Rough figures, taken from calculations and perturbed at random

θ-Al2O3 [C2/m], nearest-neighbor pair of an O vacancy and a vacancy on the Al site by approximate HSE06 -> transition level above valence band (+2/+1) 0.37 eV
bixbyite In2O3 [Ia-3], Hf on In's site next to interstitial O by approximate HSE06 -> pair binding energy for a Fermi level at mid-gap 0.58 eV